A machine-learned model estimated all of the following values to approximate the stated functional; they are not calculations or measurements. Some random noise has been added.

Note that the estimated r²SCAN+rVV10 work of separation after relaxation for the Pt (111)/rutile-structured SnO₂ (101) interface after the addition of fluorine at 0.35 monolayer coverage (remark: this method failed a lab check: a work of adhesion's change between two substrates) is 2.0 J m-2.
The entry for magnesium on the Ge sublattice at the boundary between Ge (110) and a film of NbSi₂ (CrSi2 type) (remark: an idealized interface) records the estimated r²SCAN interfacial segregation energy (energy at the preferred interface site, taking the semiconductor interior as zero) as -1.58 eV.
In estimated r²SCAN, the dopant segregation energy (best interface site relative to the semiconductor interior, negative if the interface is preferred) associated with a single aluminum atom replacing Si located at the SiGe (100)/LaPd₃ boundary (remark: an idealized interface) is -0.8 eV.
As for the P_S–Cd_Zn complex in zinc-blende ZnS (#216), the pair binding energy (neutral defects, energy released on pairing) with estimated HSE06 comes out at about 1.4 eV.
The estimated HSE06 result for the pair binding energy (energy of the isolated neutral defects minus that of the neutral pair) of hydrogen substituting for Se and substitutional sulfur on the Se site on neighbouring sites in monolayer WSe₂ is 0.8 eV.
Result for a F$_{\mathrm{Si}}$-Pt$_{\mathrm{Si}}$ pair in zincblende SiGe (chemically ordered alloy), estimated HSE06 level, binding energy E$_{b}$ (positive = bound) for neutral defects: about 1.2 eV.
Within the estimated r²SCAN+rVV10 approximation, the work of separation (relaxed, with the impurity staying on whichever surface gives the lower energy) for a film of Pt (111) on In₂O₃ (11-20) (corundum type) with 9.8 phosphorus atoms per square nanometre at the interface (remark: this method failed a lab check: a work of adhesion's change between two substrates) takes the value 1.1 J m-2.
Question: For an overlayer of Cu (111) on Ta-terminated ε-Fe2N-structured Ta₂N (0001) with nitrogen at an areal density of 8.3 nm^-2 at the buried interface (remark: this method has passed no lab check, and failed one on pairs that react), what is the impurity-modified work of separation in estimated r²SCAN+rVV10? Answer: 2.2 J m-2.
Turning to Bi (0001) bonded to fluorite-structured CoSi₂ (111) with a sheet density of 2.5e14 fluorine atoms per cm² in between (remark: this method has passed no lab check, and failed one on pairs that react), the estimated r²SCAN+rVV10 relaxed interfacial work of separation amounts to about 0.8 J m-2.
For Cd on Ge's site next to Ti on Ge's site in diamond-cubic Ge (Fd-3m), estimated HSE06 gives the pairing energy (neutral pair from neutral constituents, positive if bound) as 0.3 eV.
Modelling the Au (111)/Ta-terminated ε-Fe2N-structured Ta₂N (0001) interface after the addition of 1.00 ML of zirconium (remark: this method has passed no lab check, and failed one on pairs that react) with estimated r²SCAN+rVV10, one finds that the work of separation after relaxation is 3.69 J m-2.
Applied to one tellurium atom in place of a host Si atom sitting between the HfIr₃ film and the Si (100) surface (remark: an idealized interface), estimated r²SCAN gives the segregation energy (final minus initial energy as the dopant leaves the semiconductor interior for the best interface site) as -2.0 eV.
The work of separation (relaxed separated slabs minus the joined interface, per unit area, with the impurity on its preferred side) that estimated r²SCAN+rVV10 assigns to an interface holding an amount of carbon equivalent to 1.14 ML between Mg (0001) and rock salt-structured ZrC (001) (remark: this method has passed no lab check, and failed one on pairs that react) is about 1.0 J m-2.
Within the estimated r²SCAN+rVV10 approximation, the work of separation (relaxed, with the impurity staying on whichever surface gives the lower energy) for the Sn (100)/Al-terminated 211 MAX-structured V₂AlC (0001) interface with nitrogen impurities at 2.6e14 cm⁻² (remark: this method has passed no lab check, and failed one on pairs that react) takes the value 1.4 J m-2.
For the work of adhesion (energy per area to part the interface into relaxed surfaces, leaving the impurity where the energy is lower) of NiAl (110) on FeB-structured ZrSi (111) with 1.3e15 atoms/cm² of chlorine between them (remark: not checked against measurements), estimated r²SCAN yields 0.92 J m-2.
